Task: estimate the ML-r2SCAN+rVV10 result for Tl(0001) bonded to Ti-terminated 312 MAX-type Ti3SiC2(0001) (remark: this method failed a lab check).
Answer: separation work 2.4 J/m2

Task: estimate the ML-TASK result for rhombohedral Ra3In4O9 [R-3m].
Answer: estimated band gap 2.8 eV

Q: What does ML-r2SCAN+rVV10 give for monoclinic K2Hg3Br8 [C2/m]?
A: The formation energy is -1.0 eV atom⁻¹.

Task: estimate the ML-DFT-r2SCAN result for YGa2 on InAlAs2(110).
Answer: interfacial energy per unit area (γ_int) 0.2 J/m2

Task: estimate the ML-DFT-r2SCAN result for cubic Tm3Ni6Cr2 [Im-3m].
Answer: modulus of rigidity (G) 63 GPa

Q: What does ML-DFT-r2SCAN give for Cu3Au-type NbIr3 (remark: without LO-TO splitting)?
A: The top zone-centre optical mode is 187 cm-1.

Task: estimate the ML-DFT-r2SCAN result for Cs2SrP2O7 [C2/c].
Answer: formation energy -2.7 eV atom⁻¹

Task: estimate the ML-r2SCAN on a learned potential's paths result for Al migration by the vacancy mechanism in Ta2AlB [P63/mmc] (path: the easiest).
Answer: migration energy 0.8 eV

Task: estimate the ML-r2SCAN with HSE06 band edges result for an O vacancy defect (Vac_O) in monoclinic Lu2RuO5 [P2_1/c] (remark: further charges may be stable).
Answer: ε(1+/0) − Ev 1.3 eV

Task: estimate the ML-r2SCAN+rVV10 with HSE06 band edges result for the TiC(100)–1L-MoSi2N4 interface (remark: this method failed a lab check).
Answer: Ec − EF at the interface 0.8 eV

Q: What does ML-DFT-r2SCAN give for Na3KMgTeO6 [C2]?
A: The bulk modulus B is 78 GPa.

Task: estimate the ML-r2SCAN+rVV10 result for a-Ba0.55Ti0.45Ox (remark: a learned potential made the glass).
Answer: density (d) 4.7 g/cc

Task: estimate the ML model of a dielectric-dependent hybrid + spin-orbit coupling result for LaAlO3/NaSbO3, strained to NdGaO3 (001) (remark: this method failed a lab check).
Answer: band offset VBM(LaAlO3) − VBM(NaSbO3) 0.8 eV

Task: estimate the ML-DFT-r2SCAN result for Sr2TiO(PO4)2 [Cc] (remark: without LO-TO splitting).
Answer: top zone-centre optical mode 1137 cm-1

Task: estimate the ML-r2SCAN+rVV10 result for a-In–Ge–Si (47 at.% In, 19 at.% Ge and 34 at.% Si) (remark: a learned potential made the glass).
Answer: E_form 0.1 eV atom⁻¹

Task: estimate the ML-r2SCAN+U result for a (0001)-oriented surface of rhombohedral CaCrF6 [R-3] (from the bulk band edges).
Answer: IP 9.0 eV